Output of a DFT surrogate for known or invented materials (not simulated directly):

ML-r²SCAN+rVV10 with HSE06 band edges predicts that Cd (0001) deposited on baddeleyite-type HfO$_{2}$ (111) has an n-SBH of 1.39 eV. ML-r²SCAN+rVV10 with HSE06 band edges gives Rh (001) deposited on Sn-terminated SrSnO$_{3}$ (010) an n-SBH of 1.30 eV.